Output of a DFT surrogate (not calculations).

| Compound | Symmetry | Theory | Widest phononic band gap [1/cm] |
|---|---|---|---|
| F8Ga10K2N2Zn | C2/c | ML-r2SCAN+rVV10 | 119 |
| CoGa6 | Fm-3m | ML-r2SCAN | 10 |
| Cr₄CuNiS₄Se₄ | P1̄, triclinic | ML-r2SCAN | 4 |
| Hg4PdO6 | R-3c | ML-r2SCAN | 77 |
| Al₃Hg | P6₃/mmc, hexagonal | ML-r2SCAN | 17 |
| ordered Ba₀.₇₅Ca₀.₂₅S | P4/mmm, tetragonal | ML-r2SCAN+rVV10 | 0 |
| TlBS3 | Cc | ML-r2SCAN | 118 |
| NiP₂Zr | P6₃/mmc, hexagonal | ML-r2SCAN | 21 |